Estimates, from a fitted model

ML-estimated shear modulus μ [gigapascals]:
CdCuPSe₃ = 18.0
Ho₃BiO₆ = 58
Cu₂Ni₀.₀₉Ge₀.₉₁Se₃ = 23.0
As₂Ca = 28.6
La2CaAl2O7 = 98
W2YC = 84
AlCO = 83
LaAl₀.₁₄Ni₄.₈₆ = 60
Hf₃GeC₂ = 125
LaTiPb₃ = 29.1
Ti₀.₀₄₉₉Nb₀.₇₈₂₁B₂ = 215
Cd₃FeTe₄ = 14.3
NaZn₁.₂Sn₀.₈O₄ = 40.4
copper diiodide = 8.8
Fe₀.₆₆Zn₁.₃₄TiO₄ = 56
europium hafnate = 93
NaSrF3 = 30.0
P₂N = 40.7
TiNbPt = 72
Au₀.₀₅Cu₀.₉₅ = 49.3
Ti3C2N = 205
TbNbB₄ = 205
BeHgBi₂ = 13.4
Na0.4Ag0.6I = 6.8